A fitted model's guesses for possibly hypothetical materials

formula; space group; theory; unscreened plasma frequency [eV]
Ir3P2Zr; P6/mmm; ML-DFT (r2SCAN); 4.18
NiPZnZr; P4/nmm; ML-DFT (r2SCAN); 3.90
Co5Fe2Ti; I4/mmm; ML-DFT (r2SCAN); 4.15
Ag2Au2B7; Imm2; ML-DFT (r2SCAN); 4.07